| Compound | Space group | Method | CIE L* |
|---|---|---|---|
| Ba4Au3 | R-3m | ML-r²SCAN | 73 |